Surrogate-model predictions

[ML-estimated r²SCAN] rock-salt ZrN (#225), vacancy-assisted diffusion of substitutional platinum on nitrogen sites: migration barrier = 3.74 eV
[estimated HSE06] zinc-blende ZnSe (#216), vacancy-assisted diffusion of substitutional tantalum on zinc sites, 1+ charge state: migration barrier = 1.77 eV
[estimated r²SCAN] corundum Al₂O₃ (#167), vacancy-assisted diffusion of substitutional strontium on aluminum sites, 4- charge state: migration barrier = 2.85 eV
[surrogate r²SCAN] zinc-blende GaAs (#216), interstitial palladium (Pdᵢ) diffusion, 2+ charge state: migration barrier = 0.55 eV
[surrogate r²SCAN] orthorhombic Si₂N₂O (#36), interstitial gold (Auᵢ) diffusion, neutral charge state: migration barrier = 0.56 eV
[surrogate HSE06] zinc-blende ZnTe (#216), interstitial arsenic (Asᵢ) diffusion, 1- charge state: migration barrier = 0.71 eV
[ML-r²SCAN] ZrO2 (P21/c), Cl migration by the interstitial mechanism, monoclinic, charge +3: migration barrier = 2.17 eV